Within ML-r2SCAN+U, MgFe3Cr8O16 (space group P-4m2) (at 300 K) is found to have a four-phonon share of heat-carrying phonon scattering in per cent of 4.45.

Au6Ag9In6Ti4Pu2Ca3 (space group P63/mmc, No. 194) was studied in ML-r2SCAN, where its ε″ (interband, 1 eV) equals 41.3.

TiB2(10-12) on Ta4N5(001) was studied in ML-r2SCAN+rVV10, where its minimum distance across the interface d_min equals 1.88 angstrom.

CuHg4Te5 (space group R3m, No. 160) was studied in ML-r2SCAN+rVV10, where its ε″ (interband, 1 eV) equals 6.3.